ordered Al0.5Ga0.5CrSe4 (P6_3/mcm, No. 193); ML-r2SCAN+U; ΔEf: -0.6 eV per atom
P21/c Pb2O3(100) on F-43m AgI(110); ML-r2SCAN+rVV10 with HSE06 band edges; VBM of Pb2O3 relative to AgI: -0.9 eV
titanium telluride (Ti6Te13) (R-3m, No. 166), (0001) surface; ML-r2SCAN+rVV10; surface energy per unit area: 0.2 J m⁻²
Y-Ga-Sn compound YGaSn (P6_3mc, No. 186); ML-DFT (r2SCAN); resistivity ρ at 300 K: 31 μΩ cm
F2Ge3Ni3S2 (C2/m, No. 12); ML-DFT (r2SCAN); ΔEf: -0.8 eV per atom
amorphous In54Zn32W14 oxide; ML-r2SCAN+rVV10 (remark: a learned potential made the glass); ΔE_form: -1.8 eV per atom
beryllium platinum silicide (Be2PtSi) (P4mm, No. 99); ML-DFT (r2SCAN); ωp: 5.0 eV
melt-quenched amorphous (HfO2)0.71(Lu2O3)0.29; ML-r2SCAN with HSE06's shift (remark: a learned potential made the glass; this method failed a lab check); estimated Tauc bandgap Eg: 5.5 eV
W on ZnO(0001); ML-DFT (r2SCAN); interfacial energy σ: -0.1 J m⁻²
Br2Cs2F4Pt (I4/mmm, No. 139); ML-hybrid DFT (HSE06); estimated energy band gap: 3.3 eV
Ba10Si3O14F4 (Pnnm); ML-hybrid DFT (HSE06); optical permittivity ε_opt: 3.0
Hf4N3Si (P6_3/mmc, No. 194); ML-HSE06+D3; estimated energy band gap: 0.0 eV
Hf-Ni compound Hf7Ni3 (P6_3mc, No. 186), (Ni_Hf + Hf_Ni) defect complex, charge: 0; ML-DFT (r2SCAN); site-exchange energy for two neighboring atoms: 2.1 eV
magnesium mercury beryllium telluride (MgHg2BeTe4) (I-42m, No. 121), temp. 300 K; ML-r2SCAN+rVV10; lattice contribution to thermal conductivity in the isotopically pure limit: 1.1 W/mK
sodium platinum uranium selenide (NaPtUSe3) (Cmcm, No. 63); ML-DFT (r2SCAN); ΔEf: -1.2 eV per atom
InSe monolayer on a TiC(100) electrode; ML-r2SCAN+rVV10 with HSE06 band edges (remark: this method failed a lab check); electron barrier height: 0.5 eV
ordered AuCd0.5Zn0.5 (Fm-3m, No. 225); ML-r2SCAN+rVV10; ωp: 9.2 eV
amorphous As40Ge16Te27Se17; ML-r2SCAN+rVV10 (remark: a learned potential made the glass); Young's modulus of elasticity: 21 GPa
Bi(0001) on top of MgTiO3(10−14) (ilmenite type); ML-r2SCAN+rVV10 with HSE06 band edges; electron barrier height: 1.2 eV
ISbTe(010) slab (Pnma, No. 62); ML-r2SCAN+rVV10; surface energy per unit area: 0.2 J m⁻²
IrO2 on 4H-SiC(0001); ML-DFT (r2SCAN); interfacial energy σ: -3.8 J m⁻²
melt-quenched amorphous (Al2O3)0.214(GeO2)0.386(Sc2O3)0.166(ZrO2)0.234; ML-r2SCAN+rVV10 (remark: a learned potential made the glass); density: 4.2 g/cm3
Al0.8125Ga0.1875As0.75Sb0.25/InxGa1−xAs (x = 0.375) (substrate: GaAs(110)); ML-HSE06 + spin-orbit coupling (remark: this method failed a lab check); CBM of In0.375Ga0.625As relative to Al0.8125Ga0.1875As0.75Sb0.25: -0.3 eV
Fm-3m K2Te(111) on Fm-3m LiI(110); ML-r2SCAN+rVV10 with HSE06 band edges; VBM of K2Te relative to LiI: 2.0 eV